Surrogate-model predictions

At the surrogate HSE06 level, C on O's site next to interstitial Cl in rock-salt MgO (remark: shallow levels aren't counted) shows a +1/0 thermodynamic level (from VBM) of 3.17 eV. According to ML-predicted HSE06, Ti replacing a C atom paired with a Fe atom at an interstitial site in 4H-SiC (remark: shallow levels aren't counted) has a ε(+2/+1) above the valence band maximum of 0.85 eV. At the ML-estimated HSE06 level, Y on the Si site beside a Cd atom occupying a Si site in α-quartz SiO2 (space group P3221) (remark: shallow levels aren't counted) shows a -1/-2 thermodynamic level (from VBM) of 3.15 eV. At the ML-predicted HSE06 level, a complex of substitutional Cd on the Ga site and Ta occupying one Zn site at nearest-neighbour separation in crystalline InGaZnO4, with Ga and Zn ordered in rows (remark: shallow levels aren't counted) shows a +2/+1 level, VBM-referenced of 2.7 eV.